Task: estimate the ML-HSE06 result for a-As0.46Te0.33Ta0.21 (remark: a learned potential made the glass).
Answer: predicted bandgap without tail states 1.68 eV

Task: estimate the ML-HSE06 result for amorphous gallium aluminum yttrium oxide (Al/(Ga+Al+Y) = 0.13, Y/(Ga+Al+Y) = 0.04) (remark: a learned potential made the glass).
Answer: predicted band gap (tail states included) 4.25 eV

Q: What does ML-r2SCAN give for a-Al0.39Si0.37La0.24Ox (remark: a learned potential made the glass)?
A: The predicted band gap (tail states included) is 4.35 eV.

Task: estimate the ML-HSE06 result for amorphous La47Si44Y9 oxide (remark: a learned potential made the glass).
Answer: predicted band gap (tail states included) 5.65 eV

Q: What does ML-r2SCAN give for amorphous silicon aluminum scandium yttrium oxynitride (Si0.42Al0.34Sc0.18Y0.06O1.041N0.446) (remark: a learned potential made the glass)?
A: The predicted band gap (tail states included) is 3.25 eV.

Q: What does ML-r2SCAN give for amorphous silicon lanthanum oxynitride (Si0.66La0.34O1.012N0.545) (remark: a learned potential made the glass)?
A: The predicted band gap (tail states included) is 3.28 eV.

Q: What does ML-HSE06 give for a-Te0.62Sb0.38 (remark: a learned potential made the glass)?
A: The predicted bandgap without tail states is 1.18 eV.

Q: What does ML-r²SCAN+D3 give for a-As0.55Te0.27Ga0.1Si0.08 (remark: a learned potential made the glass)?
A: The predicted bandgap without tail states is 1.23 eV.

Task: estimate the ML-r²SCAN+D3 result for amorphous Si13As13Ga12Se30S32 (remark: a learned potential made the glass).
Answer: predicted bandgap without tail states 1.96 eV

Q: What does ML-HSE06 give for amorphous As91Ti9 oxide (remark: a learned potential made the glass)?
A: The predicted band gap (tail states included) is 4.35 eV.

Q: What does ML-r²SCAN+D3 give for a-Te0.53Sb0.22Ge0.17S0.08 (remark: a learned potential made the glass)?
A: The predicted bandgap without tail states is 1.03 eV.

Task: estimate the ML-r²SCAN+D3 result for a-Te0.56Ge0.19Si0.16As0.09 (remark: a learned potential made the glass).
Answer: predicted bandgap without tail states 1.10 eV

Q: What does ML-r²SCAN+D3 give for amorphous germanium-tellurium (75 at.% Ge and 25 at.% Te) (remark: a learned potential made the glass)?
A: The predicted bandgap without tail states is 1.11 eV.

Q: What does ML-HSE06 give for a-Ta0.51Y0.27Mg0.22Ox (remark: a learned potential made the glass)?
A: The predicted band gap (tail states included) is 4.91 eV.

Q: What does ML-HSE06 give for a-Si0.42Se0.3Ge0.28 (remark: a learned potential made the glass)?
A: The predicted bandgap without tail states is 1.86 eV.

Q: What does ML-r2SCAN give for amorphous La34Mg31Al20Si15 oxide (remark: a learned potential made the glass)?
A: The predicted band gap (tail states included) is 4.09 eV.